Machine-learning estimates, not calculations

With estimated HSE06, we obtain for a nearest-neighbor pair of N in place of one O atom and substitutional I on the O sublattice in wurtzite ZnO [P63mc] (remark: shallow levels aren't counted) a (+2/+1) level measured from the valence band maximum of 0.47 eV.
With ML-HSE06, we obtain for Sc on Si's site next to Te on Si's site in 4H-SiC (remark: shallow levels aren't counted) a +1/0 charge-state transition energy above the VBM of 2.62 eV.